Formula & Symmetry & Theory & Result \\
\hline
Li$_2$UW$_2$O$_{10}$ (210) & P$\bar{1}$ & ML-r2SCAN+rVV10 & surface energy 0.58 J/m2 \\
Ga$_2$AsP(100) [zincblende (110)] on a CaSe(100) substrate, coincidence cell 2 & - & ML-r2SCAN+rVV10 with HSE06 band edges & valence offset (film less substrate) 0.63 eV \\